# Learned estimates of DFT results for known or invented materials (not calculations)

Within ML-r2SCAN+rVV10 with HSE06 band edges, a substitutional La impurity at the Ba site in barium zinc arsenide (BaZn2As2) [P-3m1, no. 164] (remark: further charges may be stable) is found to have a (+1/0) thermodynamic transition level above the valence band edge of 0.79 eV. A Se interstitial in MnCa2Se2S3 [P3m1, no. 156] was studied in ML-HSE06 (remark: further charges may be stable), where its (0/−1) thermodynamic transition level above the valence band edge equals 0.81 eV.